# A fitted model's guesses for real and hypothetical materials (not first-principles results)

ML-r²SCAN run on C16H23NO8 (001) surface (P1), from the bulk band edges finished: ionization potential (IP) = 5.59 eV
ML-r2SCAN+rVV10 with HSE06 band edges run on Pt(111) on Sr2TiO4(001) (K2NiF4 structure) finished: n-type Schottky barrier height = 1.41 eV